Machine-learning estimates, not calculations

ML-predicted r2SCAN+rVV10 gives the P6<sub>3</sub>/mmc niobium gallium carbide (0001)/Pm-3m ErMg(110) interface an interface separation energy of 3.32 J/m^2. ML-predicted r2SCAN+rVV10 gives the P4/mmm Sr<sub>2</sub>Nb<sub>5</sub>O<sub>9</sub>(001)/I-42d cadmium tin arsenide (100) interface (remark: this method failed a lab check: work of separation) an interface separation energy of 0.96 J/m^2. ML-predicted r2SCAN+rVV10 predicts that the Fm-3m palladium(110)/P6<sub>3</sub>mc gallium nitride (11-20) interface (remark: this method failed a lab check: work of separation) has an interface separation energy of 2.35 J/m^2. ML-predicted r2SCAN+rVV10 gives Fm-3m HfC(100) on P63/mmc Pr(0001) an interface separation energy of 2.18 J/m^2. ML-predicted r2SCAN+rVV10 predicts that Fd-3m ZrW2(100) on C2/m NbSb2(10-1) has an interface separation energy of 2.89 J/m^2. ML-predicted r2SCAN+rVV10 predicts that the R-3m RbTmO<sub>2</sub>(10-14)/I-42d zinc germanium phosphide (110) interface has an interface separation energy of 0.76 J/m^2. ML-predicted r2SCAN+rVV10 gives Sn(100) on MoN(10−11) (δ-MoN structure) (remark: this method has passed no lab check, and failed one on pairs that react) a work of interfacial separation per unit area of 1.95 J/m^2. ML-predicted r2SCAN+rVV10 predicts that the Fm-3m aluminum(110)/P4<sub>2</sub>/mnm molybdenum dioxide (100) interface has an interface separation energy of 1.86 J/m^2. ML-predicted r2SCAN+rVV10 predicts that the P-3m1 titanium diselenide (0001)/P4/nmm HfSiS(001) interface has an interface separation energy of 0.34 J/m^2. ML-predicted r2SCAN+rVV10 predicts that the Pm-3m niobium monoxide (100)/Pnma distrontium silicide (001) interface (remark: this method failed a lab check: work of separation) has an interface separation energy of 1.92 J/m^2. ML-predicted r2SCAN+rVV10 gives the P2<sub>1</sub>3 cobalt monosilicide (100)/P4<sub>2</sub>/mnm chromium dioxide (101) interface an interface separation energy of 2.22 J/m^2. ML-predicted r2SCAN+rVV10 predicts that the Fm-3m silver(111)/P4<sub>2</sub>/n Nb<sub>3</sub>Si(100) interface has an interface separation energy of 2.43 J/m^2. ML-predicted r2SCAN+rVV10 gives the Cmcm CaTi<sub>2</sub>O<sub>4</sub>(001)/Pnma scandium aluminate (100) interface (remark: this method failed a lab check: work of separation) an interface separation energy of 1.59 J/m^2. ML-predicted r2SCAN+rVV10 gives Fm-3m Ni(111) on Fd-3m YNi2(111) an interface separation energy of 3.68 J/m^2. ML-predicted r2SCAN+rVV10 gives I4/mmm WSi2(101) on I4/mcm CsN3(112) (remark: this method failed a lab check: work of separation) an interface separation energy of 0.77 J/m^2. ML-predicted r2SCAN+rVV10 gives rhodium(111) in contact with rutile-structured tin dioxide (101) (remark: this method failed a lab check: a work of adhesion's change between two substrates) a work of interfacial separation per unit area of 2.02 J/m^2. ML-predicted r2SCAN+rVV10 gives the P-3m1 BaMg<sub>2</sub>Sb<sub>2</sub>(0001)/Pnma tin selenide (100) interface an interface separation energy of 0.6 J/m^2. ML-predicted r2SCAN+rVV10 gives the Pm-3m nickel monoaluminide (110)/P-31m lithium hexafluorozirconate (10-11) interface (remark: this method failed a lab check: work of separation) an interface separation energy of 0.27 J/m^2. ML-predicted r2SCAN+rVV10 predicts that hafnium(0001) in contact with CrB-structured niobium monoboride (010) (remark: this method has passed no lab check, and failed one on pairs that react) has a work of interfacial separation per unit area of 4.27 J/m^2. ML-predicted r2SCAN+rVV10 predicts that P42/mnm IrO2(101) on P-31m PbSb2O6(11-20) (remark: this method failed a lab check: work of separation) has an interface separation energy of 1.58 J/m^2. ML-predicted r2SCAN+rVV10 predicts that the R-3m thallium bismuth sulfide (10-14)/F-43m silicon carbide (110) interface has an interface separation energy of 1.86 J/m^2. ML-predicted r2SCAN+rVV10 predicts that the P6<sub>3</sub>/mmc dysprosium(10-11)/P6<sub>3</sub>/mmc boron nitride (0001) interface (remark: this method failed a lab check: work of separation) has an interface separation energy of 0.82 J/m^2. ML-predicted r2SCAN+rVV10 gives thallium(0001) in contact with rock salt-structured niobium carbide (001) (remark: this method has passed no lab check, and failed one on pairs that react) a work of interfacial separation per unit area of 0.96 J/m^2. ML-predicted r2SCAN+rVV10 predicts that Pm-3m SrHg(100) on P-4m2 InGaAs2(100) [zincblende (110)] (remark: this method failed a lab check: work of separation) has an interface separation energy of 1.52 J/m^2. ML-predicted r2SCAN+rVV10 predicts that the C2/m Nb<sub>2</sub>Se(100)/I4/mmm tungsten disilicide (101) interface has an interface separation energy of 2.21 J/m^2. ML-predicted r2SCAN+rVV10 gives the Cmcm FeAl<sub>6</sub>(100)/Fm-3m magnesium silicide (110) interface (remark: this method failed a lab check: work of separation) an interface separation energy of 1.54 J/m^2. ML-predicted r2SCAN+rVV10 predicts that lead(001) in contact with BaO-terminated cubic perovskite-structured barium zirconate (001) (remark: this method failed a lab check: a work of adhesion's change between two substrates) has a work of interfacial separation per unit area of 0.49 J/m^2. ML-predicted r2SCAN+rVV10 gives P21/m In6S7(101) on R-3m TlErS2(0001) an interface separation energy of 0.3 J/m^2. ML-predicted r2SCAN+rVV10 gives the Pm-3m Pd<sub>3</sub>Sn(110)/Pnnm chromium tetraboride (101) interface an interface separation energy of 3.18 J/m^2. ML-predicted r2SCAN+rVV10 gives the P-3m1 BaMg<sub>2</sub>Bi<sub>2</sub>(10-11)/P4<sub>2</sub>/mmc platinum(II) sulfide (110) interface an interface separation energy of 1.36 J/m^2. ML-predicted r2SCAN+rVV10 predicts that the P4<sub>2</sub>/mnm zinc fluoride (100)/Pm-3m lanthanum aluminate (110) interface has an interface separation energy of 2.07 J/m^2. ML-predicted r2SCAN+rVV10 gives the Fm-3m lithium bromide (100)/P4<sub>2</sub>/ncm gold(I) iodide (001) interface an interface separation energy of 0.18 J/m^2.